{"formula": "YRh₂Si₂", "sg": "I4/mmm", "xc": "ML-r2SCAN", "reflectance at 633 nm [%]": 57.0}
{"formula": "Mg7Fe2Ga", "sg": "P3m1", "xc": "ML-r2SCAN", "imaginary part of the dielectric constant due to interband transitions at 3 eV": 12.1}